Estimates, from a fitted model

For each compound: ML-estimated polycrystalline shear modulus [gigapascals]; ML-estimated thermal conductivity [W/(cm K)]; ML-estimated highest phonon frequency ω_max [cm-1]; ML-estimated bulk modulus [GPa]; ML-estimated melting point [kelvins]
C1 O1 V2, 124, 0.198, 672, 241, 2400
NdAgZn0.5Be0.5As2 [P-3m1], 39.1, 0.0173, 380, 71, 1500
Au1 Co1 Ge1 Ta5 W4, 110, 0.110, 295, 254, 2200
NaLaCuO3, 55, 0.0281, 603, 98, 1700
Ta2Ga, 97, 0.150, 278, 193, 2100
C3 Gd2 O9, 35.2, 0.0301, 1562, 82, 1300
Dy1 F8 Li2 Sm1, 34.7, 0.0324, 489, 79, 1100
TaO0.0298C0.9642, 215, 0.51, 611, 346, 4000
Mn0.74Fe0.18Mg0.08Al1.99O3.8S0.2, 69, 0.060, 821, 168, 2000
YNi3B0.36C0.64 [Pm-3m], 69, 0.190, 671, 155, 1600
B12 W1 Zr2, 200, 0.338, 1043, 246, 2600
F, 3.52, 0.0233, 1108, 4.01, 78
In1 V1 Zr1, 57, 0.062, 254, 112, 1700
Ta1.8Zr0.2AlC, 119, 0.245, 682, 204, 2500
La0.743Fe2.34Ni1.66Sb12, 52, 0.0154, 247, 84, 1100
Mg7Pb, 17.4, 0.269, 269, 36.5, 800